These calculated values have been blurred a little, so none is exact.

For the complex formed by Hf replacing Zr and F in an interstitial position (Hf_Zr–F_i) in m-zirconia (remark: Hf_Zr–F_i can rearrange into a lower defect; the host may rearrange around F_i(0); F_i can rearrange into a lower defect), the binding energy ((Hf_Zr–F_i)^{0} formed from Hf_Zr^{0} + F_i^{0}, energy released on pairing) at the approximate PBE0 level of theory is -0.54 eV.
We report the approximate r²SCAN valence-band edge of Si0.5Ge0.5 above that of Si for the interface of Si0.5Ge0.5 on Si(110) (remark: the alloy is an ordered stand-in) as about 0.3 eV.
Next is Si migration by the vacancy mechanism in GaN (P63mc, wurtzite, on Ga's site, paired with a vacancy of Ga, charge -2), where approximate HSE06 puts the highest saddle-point energy for solute jumps at 3.47 eV.
For a ferroelectric orthorhombic ZrO2(100)/orthorhombic MgTi2O5(110) stack, the approximate r2SCAN+rVV10 with HSE06 band edges conduction-band edge of ZrO2 above that of MgTi2O5 is about 0.9 eV.
If you need the highest saddle-point energy for solute jumps for the Ta–vacancy pair moving on the Ge sublattice in rutile germanium dioxide (P42/mnm, q = -3), approximate HSE06 gives 3.5 eV.
The approximate r²SCAN functional places the Gibbs energy of GB segregation for Pt in Mo at 500 K at about -1.5 eV.
The approximate r²SCAN functional places the migration barrier height along [0 0 1] for Li hopping between interstitial positions in rutile tin dioxide (P42/mnm, q = +1) at 0.11 eV.
Modelling monolayer SnSe2 on W(100) (remark: the sheet didn't stay whole; this method failed a lab check: a barrier's change between two contacts, against spectra) with approximate r2SCAN+rVV10 with HSE06 band edges, one finds that the φBn is -0.13 eV.
Our approximate r2SCAN with HSE06 band edges estimate of the φBn for Yb on AlSb(001) (remark: this method failed a lab check: a barrier's change between two contacts on one III–V crystal; this method failed a lab check: a barrier's change between two nitrides or other such compounds on Si or Ge) is about 0.7 eV.
We report the approximate HSE06 transition level ε(-3/-2) measured from the VBM for a Ga monovacancy (V_Ga) in gallium antimonide (GaSb) as 0.9 eV.
The short answer is that the approximate r²SCAN segregation energy per defect for the Σ11(113) Ir GB in a 2-fold simulation cell with solute N inserted into interstitial void 1 is 0.6 eV.
Estimated shift in band alignment of In0.5Al0.5P with respect to In0.5Ga0.5P for Bi in place of P at the interface of In0.5Al0.5P on In0.5Ga0.5P(001) (1.55×10¹⁴ per cm²) (approximate HSE06): about 0.00 eV.
